These calculated values have been blurred a little, so none is exact.

Using approximate HSE06 hybrid DFT, we find that the energy at the Ga site in the second atomic layer of In0.5Ga0.5As relative to the main interface site for Zn in place of Al, Ga or In at the interface of In0.5Al0.5As on In0.5Ga0.5As(001) (1.44×10¹⁴ per cm²) is about 0.03 eV.
Turning to P4/nmm BiOF(001) on R-3m CdCN2(01-12), the approximate r2SCAN+rVV10 with HSE06 band edges band offset VBM(BiOF) − VBM(CdCN2) amounts to -1.57 eV.
Applied to BaGeF6 (11-20) (R-3m) with an AgAlS2 (110) (I-42d) overlayer, approximate r2SCAN+rVV10 gives the interfacial work of separation as about 0.4 J/m².
Note that the approximate HSE06 hybrid DFT migration energy along [0 0 1] for Zn diffusing interstitially in orthorhombic Si2N2O (Cmc21, neutral charge state) is about 0.45 eV.
Modelling the PbSnO3/BaTi0.5Sn0.5O3 heterojunction, coherently strained to (001)-oriented PbSnO3 with approximate dielectric-dependent hybrid with spin–orbit coupling, one finds that the band offset VBM(PbSnO3) − VBM(BaSn0.5Ti0.5O3) is about 0.77 eV.
Property: intergranular segregation free energy; system: iridium containing dissolved sodium at 700 kelvin; approximate r2SCAN meta-GGA value: -0.75 eV.
For reference, the approximate HSE06 hybrid DFT metastable (-2/-3) CTL above the VBM for the complex formed by Mg replacing Hf and Mg replacing Hf in monoclinic HfO2 (P21/c) is 2.43 eV.
Approximate HSE06 with spin–orbit coupling puts the band offset CBM(In0.8125Ga0.1875P) − CBM(In0.5625Ga0.4375As) for the Ga0.4375In0.5625As/Ga0.1875In0.8125P heterojunction, coherently strained to (001)-oriented InP at about -0.07 eV.
Applied to NiSi (111) (Pnma) with a Pt (111) (Fm-3m) overlayer, approximate r2SCAN+rVV10 gives the interfacial work of separation as 4.3 J/m².
The approximate HSE06 with spin–orbit coupling functional places the band offset VBM(Zn0.5Mg0.5S0.625Se0.375) − VBM(ZnSe) for the Zn0.5Mg0.5S0.625Se0.375/ZnSe heterojunction, coherently strained to (110)-oriented ZnSe at about -0.7 eV.
For interstitial hydrogen at the interface of GaAs grown on (001)-oriented germanium (1.55×10¹⁴ per cm²) (remark: another sort of site lies lower), the interfacial segregation energy relative to bulk GaAs at the approximate r2SCAN meta-GGA level of theory is -0.45 eV.
Checked the approximate HSE06 hybrid DFT metastable (-1/-2) CTL below the CBM for the complex formed by Al replacing B and N on the B site in h-BN (remark: some electrons of Al_B–N_B(-2) may be the host's own; the host may rearrange around Al_B–N_B(-2)) and got 0.62 eV.
For MoS2 on BiI3 (remark: this method failed a lab check: barrier for holes), the approximate r2SCAN+rVV10 with HSE06 band edges band offset VBM(BiI3) − VBM(MoS2) is -0.34 eV.
